| crystal | symmetry | method | predicted energy gap [eV] |
|---|---|---|---|
| Sr₂InSnN | P2₁/m | ML-HSE06 | 0.17 |
| ThZn2Si2 | P-3m1 | ML-HSE06 | 0.00 |
| Rb3KZn2Sn2 | Pm | ML-HSE06 | 0.73 |
| C₁₇H₁₆I₂N₂ | P2₁ | ML-HSE06 | 3.48 |
| Y2NaPO2 | P-1 | an ML model of an optimally tuned hybrid with spin-orbit coupling | 2.37 |
| C5H5BAuF4N | C2/c | ML-HSE06 | 3.58 |
| EuIrO₄ | Pm | ML-HSE06 | 0.14 |
| K₂Sc₂ZrSe₆ | C2/m | ML-HSE06 | 1.91 |
| NaBa2CuAs2 | P-6m2 | ML-HSE06 | 0.97 |
| PdTi₇Si₁₆O₄₈ | P2 | ML-GW (G0W0 from r2SCAN) | 4.08 |
| NaSr₆HgGeBiSb₂ | P4/nmm | ML-HSE06 | 0.55 |
| Sr₆Zn₂CdSb₆ | P2 | ML-HSE06 | 0.89 |